Machine-learning estimates, not calculations

[ML-predicted r2SCAN+rVV10] YNiSb(110) covered by Au(100) (remark: this method failed a lab check: work of separation): work per unit area to separate the interface into two free surfaces = 2.31 J m-2
[ML-predicted r2SCAN+rVV10] Fm-3m TiN(100) on Fm-3m BaSe(100) (remark: this method failed a lab check: work of separation): work per unit area to separate the interface into two free surfaces = 0.57 J m-2
[ML-predicted r2SCAN+rVV10] Na(111) covered by LaB6(111): work per unit area to separate the interface into two free surfaces = 1.09 J m-2
[ML-predicted r2SCAN+rVV10] Cmcm CaTi2O4(021) on I41md NbP(103): work per unit area to separate the interface into two free surfaces = 2.84 J m-2
[ML-predicted r2SCAN+rVV10] LaMg3(111) covered by TaB2(0001): work per unit area to separate the interface into two free surfaces = 3.77 J m-2
[ML-predicted r2SCAN+rVV10] IrO2(100) covered by Pd3S(001): work per unit area to separate the interface into two free surfaces = 1.94 J m-2
[ML-predicted r2SCAN+rVV10] Co2FeGa(100) covered by V2AlC(0001): work per unit area to separate the interface into two free surfaces = 5.21 J m-2
[ML-predicted r2SCAN+rVV10] LaGaO3(001) covered by perovskite CaSnO3(100): work per unit area to separate the interface into two free surfaces = 3.1 J m-2
[ML-predicted r2SCAN+rVV10] P4/mmm PdHg(111) on Pnma ThSe2(100) (remark: this method failed a lab check: work of separation): work per unit area to separate the interface into two free surfaces = 1.24 J m-2
[ML-predicted r2SCAN+rVV10] ScB2(0001) covered by MnPt(101): work per unit area to separate the interface into two free surfaces = 4.61 J m-2
[ML-predicted r2SCAN+rVV10] BaO2(001) covered by Mo(110) (remark: this method failed a lab check: work of separation): work per unit area to separate the interface into two free surfaces = 4.64 J m-2
[ML-predicted r2SCAN+rVV10] Nb3B2(111) covered by Cu3Au(111): work per unit area to separate the interface into two free surfaces = 3.76 J m-2
[ML-predicted r2SCAN+rVV10] NbSb2(001) covered by Ni3C(01-12): work per unit area to separate the interface into two free surfaces = 3.68 J m-2
[ML-predicted r2SCAN+rVV10] InTaO4(110) covered by V2C(110) (remark: this method failed a lab check: work of separation): work per unit area to separate the interface into two free surfaces = 3.34 J m-2
[ML-predicted r2SCAN+rVV10] Ca(111)/rock salt-type VN(110) (remark: this method has passed no lab check, and failed one on pairs that react): reversible work per unit area to separate the interface into two free surfaces = 2.64 J m-2
[ML-predicted r2SCAN+rVV10] Ta2B(001) covered by PtSn(10-10): work per unit area to separate the interface into two free surfaces = 3.07 J m-2
[ML-predicted r2SCAN+rVV10] ZnCN2(110) covered by LuPd(110) (remark: this method failed a lab check: work of separation): work per unit area to separate the interface into two free surfaces = 1.61 J m-2
[ML-predicted r2SCAN+rVV10] Rh(111)/B-terminated rhombohedral MoB2-type MoB2(0001) (remark: this method has passed no lab check, and failed one on pairs that react): reversible work per unit area to separate the interface into two free surfaces = 4.8 J m-2
[ML-predicted r2SCAN+rVV10] Sr(111) on CaO(110) (rock salt structure) (remark: this method failed a lab check: a work of adhesion's change between two substrates): reversible work per unit area to separate the interface into two free surfaces = 1.1 J m-2
[ML-predicted r2SCAN+rVV10] Sr2NBr(10-14) covered by Au2O3(110): work per unit area to separate the interface into two free surfaces = 3.11 J m-2
[ML-predicted r2SCAN+rVV10] SmRh(100) covered by Li(111): work per unit area to separate the interface into two free surfaces = 2.47 J m-2
[ML-predicted r2SCAN+rVV10] Si(100) covered by PaN(100) (remark: this method failed a lab check: work of separation): work per unit area to separate the interface into two free surfaces = 1.99 J m-2
[ML-predicted r2SCAN+rVV10] Si(110) covered by RuB2(001) (remark: this method failed a lab check: work of separation): work per unit area to separate the interface into two free surfaces = 3.23 J m-2
[ML-predicted r2SCAN+rVV10] Sr3Ti2O7(001) covered by NdCd(100) (remark: this method failed a lab check: work of separation): work per unit area to separate the interface into two free surfaces = 1.97 J m-2
[ML-predicted r2SCAN+rVV10] MgCl2(0001) covered by AlSb(110): work per unit area to separate the interface into two free surfaces = 0.14 J m-2
[ML-predicted r2SCAN+rVV10] Cr(110)/X1 oxyorthosilicate-type La2SiO5(−101) (remark: this method failed a lab check: a work of adhesion's change between two substrates): reversible work per unit area to separate the interface into two free surfaces = 1.46 J m-2
[ML-predicted r2SCAN+rVV10] Mo5Si3(110) covered by NbAu2(10-11): work per unit area to separate the interface into two free surfaces = 3.58 J m-2
[ML-predicted r2SCAN+rVV10] Pnnm Pd2B(101) on Fd-3m ZrW2(110): work per unit area to separate the interface into two free surfaces = 4.55 J m-2
[ML-predicted r2SCAN+rVV10] cubic HfO2(111) covered by AlB2(10-12) (remark: this method failed a lab check: work of separation): work per unit area to separate the interface into two free surfaces = 1.13 J m-2
[ML-predicted r2SCAN+rVV10] TlCl(110) covered by Rh2O3(100): work per unit area to separate the interface into two free surfaces = 0.98 J m-2
[ML-predicted r2SCAN+rVV10] Ba3V2O8(0001) covered by ThN(111) (remark: this method failed a lab check: work of separation): work per unit area to separate the interface into two free surfaces = 0.9 J m-2
[ML-predicted r2SCAN+rVV10] InGaP2(001) [zincblende (100)] covered by δ-NbN(100) (remark: this method failed a lab check: work of separation): work per unit area to separate the interface into two free surfaces = 0.99 J m-2